Estimates, from a fitted model

For each compound: ML-estimated bandgap [eV]; ML-estimated θ_D [K]
Dy1 Fe1 O8 V2 (No. 141): 2.03, 428
Ge1 Sb1 Te3: 0.43, 174
Cu1 Rb1 Se4 Y2 (No. 63): 1.68, 233
Zn0.37Cu0.63AgPS4: 2.29, 242
La8Y2S15: 2.29, 293
Zn0.77Hg0.23Se: 1.51, 230
Pr0.16Gd1.84O3: 5.45, 375
Cr1 Ge1 Se4: 0.88, 220